Within ML-DFT (r2SCAN), melt-quenched amorphous Al₀.₇Ge₀.₃Ox (remark: a learned potential made the glass) is found to have a static dielectric constant of 8.8.
amorphous Co69B31 oxide was studied in ML-DFT (r2SCAN) (remark: a learned potential made the glass), where its static dielectric constant equals 10.2.
melt-quenched amorphous Zn₀.₅₁In₀.₃₈Mg₀.₁₁Ox was studied in ML-DFT (r2SCAN) (remark: a learned potential made the glass), where its static dielectric constant equals 13.7.
Within ML-DFT (r2SCAN), melt-quenched amorphous Ni–Ge–Sb–Te (19 at.% Ni, 22 at.% Ge, 31 at.% Sb and 28 at.% Te) (remark: a learned potential made the glass) is found to have a static dielectric constant of 32.3.